According to ML-r2SCAN+U, manganese zirconium chromium oxide (MnZr2CrO8) [Cmmm, orthorhombic] has an estimated volume deformation potential of the minimum direct band gap of -1.2 eV.
According to ML-r2SCAN+rVV10, nickel aluminum sulfide (NiAl2S4) [P-3m1, trigonal] has an estimated minimum vertical gap between the valence and conduction bands of 1.5 eV.